formula & symmetry & theory & predicted energy gap [eV] \\
\hline
CrMgKSe3 & #63 & ML-r²SCAN & 0.99 \\